Machine-learning estimates, not calculations

- m-ZrO2, nearest-neighbour configuration of one Ga atom in place of a host O atom and the Lu-on-Zr substitution: ML-HSE06 binding energy evaluated at mid-gap 0.96 eV
- HfZrO4 (space group Pc), nearest-neighbor pair of Na substituting for Hf and Ga at a Hf site, an ordered alloy: surrogate HSE06 binding energy (positive if they attract) (Fermi level at the host's own trapped hole's level) 0.53 eV
- GaAs, interstitial F, q = +1, zinc-blende: ML-r2SCAN kinetic barrier to long-range diffusion 1.24 eV
- ZnSe, Hf_Zn with a neighbouring V_Zn carrying total charge 0, zinc-blende: surrogate r2SCAN energy barrier for diffusion (excluding formation) 1.58 eV
- rutile SnO2, Mg at a Sn site beside Mg replacing a Sn atom: ML-HSE06 (remark: shallow levels aren't counted) ε(-2/-3) − E_V 2.18 eV
- α-Al2O3, nearest-neighbor pair of a F interstitial and Sn replacing an Al atom: ML-estimated HSE06 equilibrium binding energy at the valence band's top -0.3 eV
- zinc-blende SiC, B on the C site next to an extra, interstitial N atom: surrogate HSE06 (remark: shallow levels aren't counted) position of the +1/0 level above the VBM 1.28 eV
- hexagonal GaN, one Ba atom in place of a host Ga atom paired with Al at a site normally held by Ga at nearest-neighbour distance: estimated HSE06 fixed-charge binding energy for Al_Ga(0) + Ba_Ga(0) → Al_Ga–Ba_Ga(0) 0.21 eV
- rutile GeO2, complex of As replacing an O atom and P substituting for Ge: ML-predicted HSE06 charge-neutral pair binding energy 2.48 eV
- cubic Y2O3 (space group Ia-3), Zn on Y's site next to a vacancy of O: estimated HSE06 binding energy for Zn_Y(-1) + v_O(+2) → Zn_Y–v_O(+1) 1.64 eV
- β-Ga2O3, Ca_Ga-Ta_Ga complex: ML-predicted HSE06 (remark: shallow levels aren't counted) transition level above valence band (+1/0) 3.81 eV
- ferroelectric orthorhombic HfO2, vacancy of Hf next to a vacancy of Hf: ML-HSE06 stabilization energy of the pair in v_Hf(-4) + v_Hf(-4) → v_Hf–v_Hf(-8) -1.44 eV